These calculated values have been blurred a little, so none is exact

compound & system & theory & thermodynamic +3/+2 level above the valence band [eV] \\
\hline
monoclinic HfO2 & complex of N substituting for O and substitutional Sr on the Hf sublattice & approximate HSE06 & 1.19 \\